These notes report only estimates from a machine-learned model of what the named methods would give, not calculations or measurements. Some random noise has been added.

At the ML-r2SCAN level, the interfacial dopant segregation energy for an extra Cu atom between lattice sites at an interface site in the Zr5Ge3/Ge(110) stack (remark: an idealized interface) is about -1.8 eV.
This section concerns the interface between Fe(110) and La-ended X1 oxyorthosilicate-type La2SiO5(010) containing H at an areal density of 6.5 nm^-2 (remark: not checked against measurements), whose separation energy per unit area (after relaxation, impurity kept on the side that minimizes the energy) in ML-r2SCAN is 1.1 J/m2.
The predicted binding energy (cost of moving the two defects far apart, all species neutral) for a complex of one Si atom in place of a host Ge atom and the B interstitial at nearest-neighbour separation in Ge (Fd-3m), using ML-HSE06, is 0.6 eV.
For a pair of adjacent defects in SiGe (F-43m) comprising Li on the Si sublattice and Ru substituting for Ge, the pair dissociation energy (energy needed to split the neutral pair into isolated neutral defects) expected from ML-HSE06 is 1.4 eV.
Based on ML-HSE06, the neutral-pair binding energy (positive when the pair is more stable than its separate neutral parts) for Te substituting for P paired with a vacancy left by a missing Ga atom at nearest-neighbour distance in GaP (F-43m) is estimated at about 2.9 eV.
Within ML-r2SCAN, the bulk-to-interface transfer energy (dopant energy at the best interface site minus that in the semiconductor) for Bi at a site normally held by Si at the interface that SiGe(001) forms with Lu (remark: an idealized interface) comes to -1.4 eV.
ML-r2SCAN puts the interfacial segregation energy for an interstitial Zr atom at the plane of contact between Nb4N5 and Si(001) (remark: an idealized interface) at -3.4 eV.
Going by ML-r2SCAN, the work of separation (relaxed, with the impurity staying on whichever surface gives the lower energy) for a layer of Pd(111) on a substrate of WC-ended W2C(110) (ζ-Fe2N structure) with an amount of C equivalent to 2/3 ML sandwiched between them (remark: not checked against measurements) should be about 2.19 J/m2.
In the ML-r2SCAN description of the W(110)/delafossite-type PtCoO2(11-20) interface with 8.7e14 O atoms per square centimetre (remark: not checked against measurements), the relaxed separation work is 0.9 J/m2.
